Machine-learning estimates, not calculations

Crystal, Theory, Remark, Work of separation [J/m²]
film of Fd3̄m Ge(111) on Cmc2₁ Si₂N₂O(110), surrogate r2SCAN+rVV10, -, 1.38
film of P6̄m2 WC(112̄0) on Fm3̄m La(110), surrogate r2SCAN+rVV10, -, 3.71
film of Pa3̄ CuS₂(110) on Pnma YScO₃(001), surrogate r2SCAN+rVV10, this method failed a lab check: work of separation, 1.38
Fd-3m Bi2Ru2O7(111) on P63/mmc SrCuAs(0001), surrogate r2SCAN+rVV10, this method failed a lab check: work of separation, 1.75
film of Fd3̄m LaRu₂(100) on Cmc2₁ SrBi₂Ta₂O₉(100), surrogate r2SCAN+rVV10, this method failed a lab check: work of separation, 2.74
Fm-3m Pd(110) on Pm-3m YPt3(110), surrogate r2SCAN+rVV10, -, 3.75
I4/mcm Nb5Si3(101) on Pm-3m TmTl(110), surrogate r2SCAN+rVV10, -, 2.71
film of P6₃/mmc TaS₂(0001) on Fd3̄m Ag₂MoO₄(111), surrogate r2SCAN+rVV10, this method failed a lab check: work of separation, 0.44
Sr(111) on B-ended ScB2(0001) (aluminium diboride structure), surrogate r2SCAN+rVV10, "this method has passed no lab check, and failed one on pairs that react", 3.15
film of P3̄m1 Zr₅Te₆(112̄0) on P3̄m1 HfTe₂(0001), surrogate r2SCAN+rVV10, -, 0.61
Ce(111) bonded to NiSi₂(110), surrogate r2SCAN+rVV10, "this method has passed no lab check, and failed one on pairs that react", 3.02
Pnma PtGe(001) on I4/m Zr5Te4(100), surrogate r2SCAN+rVV10, -, 1.15